A vanadium atom occupying a Zr lattice site in Nb2 O8 Zn1 Zr1 [P2, no. 3] was studied in ML-HSE06 (remark: further charges may be stable), where its transition level above valence band (+1/0) equals 1.92 eV.
As1 Cr1 O6 Rb1 [Imm2, no. 44] (temperature: 300 K) was studied in ML-r2SCAN+U, where its isotopically pure lattice thermal conductivity equals 2.34 W/(m K).
Hg0.5Zn0.5S/ZnS0.625Te0.375 on Cd0.4375Mg0.5625S(001) was studied in ML-HSE06 + SOC (remark: this method failed a lab check), where its electron barrier from the first layer into the second equals 1.16 eV.
amorphous Si66B28Zr6 oxynitride with 62% N was studied in ML-r2SCAN with HSE06's shift (remark: a learned potential made the glass; this method failed a lab check), where its estimated Tauc gap equals 3.90 eV.
Within ML-HSE06, Ga1 In1 O6 Pr2 [P2₁/c, no. 14] is found to have an electronic permittivity of 4.20.
Within ML-HSE06, a-Ge₄₃Te₉S₄₈ (remark: a learned potential made the glass) is found to have an estimated gap without tail states of 2.13 eV.
Within ML-HSE06 + SOC, Zn0.375Cd0.625Se/In0.9375Al0.0625P on GaAs(110) (remark: this method failed a lab check) is found to have an electron barrier from the first layer into the second of 0.30 eV.
Within ML-r2SCAN+rVV10, a-Ge₄₁As₂₄Se₃₅ (remark: a learned potential made the glass) is found to have a Young's modulus of 34.2 GPa.